Output of a DFT surrogate for materials that may not exist.

Crystal & Symmetry & Case & Method & Remark & Result \\
\hline
amorphous Ga0.56La0.31Sc0.13O1.05N0.3 & - & - & an ML model of a learned potential & - & density ρ 5.03 g/cm³ \\
film of Pbcn BiVO4 (010) on Pna2_1 CdP2 (100), fit 3 & - & - & ML-r²SCAN+rVV10 with HSE06 band edges & - & band offset VBM(BiVO4) − VBM(CdP2) -2.59 eV \\
AgP15 & P-1, #2 & C substitutional on P (C_{P}) & ML-r²SCAN+rVV10 with HSE06 band edges & further charges may be stable & (-1/0) defect level above the top of the valence band 0.60 eV \\
NBrH4(112) slab & P4/nmm, #129 & - & ML-r²SCAN+rVV10 & - & surface energy σ 0.30 J m⁻² \\
amorphous Au73Sc27 oxide & - & - & ML-r²SCAN+rVV10 & a learned potential made the glass & density ρ 7.80 g/cm³ \\
BaCaB2O5 & P21212 & - & ML-r2SCAN meta-GGA & - & electron effective mass m* 0.56 m₀ \\
CaTa3S6 & P63/mcm & neutral Ta vacancy, Ta-rich & ML-r2SCAN meta-GGA & - & ΔEf 4.36 eV \\
SrAcCo2 & C2/c, #15 & - & ML-r2SCAN meta-GGA & - & estimated Eg 0.00 eV \\
CdV2O6 & C2/c, #15 & - & ML-r²SCAN+U+rVV10 & - & formation energy per atom -2.17 eV per atom \\
YScO2Se & P2_1/m, #11 & - & ML-HSE06 hybrid DFT & - & clamped-ion dielectric permittivity ε(∞) 5.06 \\
Cs2Ba4CuAl4Ge4S25 & P1, #1 & - & ML-r2SCAN meta-GGA & - & shear modulus G 11.9 GPa \\
Ta2Se/1L MoSSe (S side down) contact & - & - & ML-r²SCAN+rVV10 with HSE06 band edges & this method failed a lab check & Schottky barrier Φn 0.12 eV \\
Ge3S2O & Pmmn & - & ML-r²SCAN+rVV10, quasi-harmonic to first order & - & mean linear thermal expansion coefficient at 300 K from r2SCAN 15.4 ppm/K \\
6H-SiC (000-1)–Ru interface & - & - & ML-r²SCAN with HSE06 band edges & this method failed a lab check & Schottky barrier Φn 1.06 eV \\
Be2AsPd3Ru(104) slab & Pmm2, #25 & - & ML-DFT (PBEsol) & - & surface energy σ 1.65 J m⁻² \\
amorphous B0.6Si0.4O1.7 on SiGe & - & - & ML-r²SCAN with hybrid band edges & a learned potential made the glass; this method failed a lab check & conduction-edge offset (B0.6Si0.4O1.7 relative to SiGe) 4.04 eV \\